Estimates, from a fitted model

Each compound, then its ML-estimated elastic modulus [gigapascals]
Ca₂Al₂O₄.₉₅Tl₀.₀₅: 180
La2Na12Y25: 32
Pt₀.₀₆Rh₀.₉₄: 340
Zn₃WN₄: 170
Pd₀.₉Zn₀.₁: 140
YbScSi2O7: 200
B₄DyYb: 280
Y₀.₉₉Ca₀.₀₁CrO₃: 260
La₀.₂Ho₂.₈NbO₇: 200
Y₀.₀₂Gd₀.₉₈Si₀.₉₈: 140
VGe₃: 220
Zr₀.₀₈Nb₃Ti₁.₉₂C₂N₃: 450
Ta₀.₉₁Y₀.₀₉C: 490
LuFe₁₀V₂: 190
Hf₀.₉₂Ce₀.₀₈: 120
ordered HfSi₀.₅Sn₀.₅: 170